orthorhombic Ag₂GeS₃ (100) on a hexagonal ZnO (0001)A substrate, fit 2 was studied in ML-r2SCAN+rVV10 with HSE06 band edges, where its conduction band offset (Ag₂GeS₃ relative to ZnO) equals 0.24 eV.